Calculated results with some random noise added

* hexagonal GaN, nearest-neighbour pair of Mg at a site normally held by Ga and the Mn_Ga substitutional defect: approximate HSE06 transition level above valence band (+1/0) 0.15 eV
* ferroelectric orthorhombic HfO2, Al_Hf-Zr_Hf complex: approximate HSE06 thermodynamic +1/0 level above the valence band 1.15 eV